Estimates for ideal, clean interfaces

YI<sub>3</sub>(0001) with an Au(111) overlayer | ML-r2SCAN+rVV10 (remark: this method failed a lab check: work of separation) | work of separation per unit area 0.4 J/m2
I4/mcm Fe2B(001) on P63/mmc C(0001) | ML-r2SCAN+rVV10 | work of separation per unit area 1 J/m2
bcc W(110) with an AuSn<sub>4</sub>(001) overlayer | ML-r2SCAN+rVV10 | work of separation per unit area 2.7 J/m2
P63/mmc Ta2AlC(0001) on P63/mcm Zr5Ge3(10-10) | ML-r2SCAN+rVV10 | work of separation per unit area 4.6 J/m2
CaMg<sub>2</sub>As<sub>2</sub>(0001) with an Ag<sub>3</sub>PS<sub>4</sub>(010) overlayer | ML-r2SCAN+rVV10 | work of separation per unit area 0.7 J/m2
KZnF<sub>3</sub>(100) with a Gd<sub>3</sub>BiO<sub>3</sub>(100) overlayer | ML-r2SCAN+rVV10 | work of separation per unit area 1.1 J/m2
Im-3m Li(110) on Cmc21 Si2N2O(110) | ML-r2SCAN+rVV10 (remark: this method failed a lab check: work of separation) | work of separation per unit area 2.4 J/m2
MoB<sub>2</sub>(10−14)/Cu(001) interface | ML-r2SCAN+rVV10 (remark: this method has passed no lab check, and failed one on pairs that react) | interface separation energy 3.2 J/m2
tetragonal MoO<sub>2</sub>(100) with a ZrSiS(001) overlayer | ML-r2SCAN+rVV10 | work of separation per unit area 0.5 J/m2
ZrSi<sub>2</sub>(010) with a Nb<sub>3</sub>Si(100) overlayer | ML-r2SCAN+rVV10 | work of separation per unit area 4 J/m2
Ta<sub>2</sub>Te<sub>3</sub>(20-1) with a LaMg<sub>3</sub>(111) overlayer | ML-r2SCAN+rVV10 | work of separation per unit area 1.3 J/m2
P-3m1 PtSe2(0001) on Pm-3m ZrRh3(111) | ML-r2SCAN+rVV10 | work of separation per unit area 2.1 J/m2
ScNbO<sub>4</sub>(110) with a CaTi<sub>2</sub>O<sub>4</sub>(001) overlayer | ML-r2SCAN+rVV10 (remark: this method failed a lab check: work of separation) | work of separation per unit area 1.4 J/m2
Ga(111) with a ZrGe(010) overlayer | ML-r2SCAN+rVV10 | work of separation per unit area 2 J/m2
1T'-MoTe<sub>2</sub>(001) with a SrSn(111) overlayer | ML-r2SCAN+rVV10 | work of separation per unit area 0.8 J/m2
Ag(111) with an AlB<sub>2</sub>(10-12) overlayer | ML-r2SCAN+rVV10 | work of separation per unit area 1.8 J/m2